# Output of a DFT surrogate for real and hypothetical materials (not first-principles results)

| formula | space group | method | result |
|---|---|---|---|
| tetragonal Sc6Al4Ga9Ir6 | P4mm | ML-DFT (r2SCAN) | Young's modulus (Y) 167 GPa |
| orthorhombic CsNaZrSe3 | Cmcm | ML-r²SCAN+rVV10 | atomization energy per atom 4.2 eV atom⁻¹ |
| rhombohedral InAuF6 | R-3m | ML-DFT (r2SCAN) | electron effective mass along c 4 m_0 |
| orthorhombic Rb2PbSe3 | Cmc21 | ML-DFT (r2SCAN) | phonon free energy F_ph(100 K) 5 meV atom⁻¹ |